These calculated values have been blurred a little, so none is exact.

For N on O's site next to Nb on Zr's site in monoclinic ZrO2 (P21/c), approximate DFT-HSE06 gives the metastable ε(3+/4+) − Ev as about 1.17 eV.
Approximate DFT-HSE06 predicts the binding energy Eb (energy cost of separating the pair) for neutral defects for a pair made of a La-for-Al substitution and a Ti-for-Al substitution in α-alumina to be about 0.24 eV.
In the approximate DFT-r2SCAN description of diffusion of interstitial Ni in anatase titanium dioxide (No. 141, charge state +2, unpaired electrons: 2), the energy barrier for three-dimensional migration is about 0.66 eV.
Method: approximate DFT-HSE06; property: Ec − ε(0/+); structure: Al on La's site in hexagonal La2O3 (P-3m1); value: about 4.61 eV.
Entry for the H-doped W Σ3(111) grain boundary (interstitial site 1): approximate r2SCAN (Ansatz, on a learned potential's structure, coarse mesh) E_seg per defect = about -1.3 eV.
Question: For Al on Zn's site next to F on O's site in wurtzite ZnO (P63mc), what is the binding energy Eb (energy cost of separating the pair) for neutral defects in approximate DFT-HSE06? Answer: -1.00 eV.
Question: For a pair made of a C-for-O substitution and an O vacancy in monoclinic zirconia (No. 14), what is the Ec − ε(2-/-) in approximate DFT-HSE06? Answer: about 0.45 eV.
For vacancy-assisted diffusion of substitutional Sn on Ni sites in fcc nickel (No. 225), approximate DFT-r2SCAN gives the vacancy–solute binding energy (positive values indicate attraction) as about 0.5 eV.
The ε(0/+) − Ev for a pair made of substitutional Se and an O interstitial in diamond cubic silicon, according to approximate DFT-r2SCAN, is about 0.36 eV.
Approximate DFT-r2SCAN | tellurium substituted for nitrogen at the interface of Al0.25Ga0.75N grown on GaN(0001) (impurity sheet density 2.85×10¹⁴ cm⁻²) | E_seg (relative to bulk Al0.25Ga0.75N) | about -0.29 eV
System: Cd on Ga's site next to Li on Ga's site in wurtzite GaN (P63mc) (remark: the host may rearrange around Cd_Ga–Li_Ga(0)); functional: approximate DFT-HSE06; binding energy Eb (energy cost of separating the pair) for neutral defects: about 1.0 eV.
The value we adopt for the approximate DFT-HSE06 metastable Ec − ε(+/2+) of a vacancy of O next to interstitial H in ZrSiO4 (I41/amd) (remark: the atom fills the vacancy) is about 6.11 eV.
At the approximate DFT-r2SCAN level, the lowest total energy found for defects 4.59 Å apart minus that of the nearest pair in the +1 charge state for a pair made of a Sr-for-La substitution and an O vacancy in hexagonal lanthanum oxide is about 0.34 eV.
Estimated lowest total energy found for defects 4.75 Å apart minus that of the nearest pair in the +1 charge state for a pair made of a F-for-O substitution and a Zr-for-Hf substitution in polar orthorhombic hafnium oxide (No. 29) (approximate DFT-r2SCAN): about -0.23 eV.
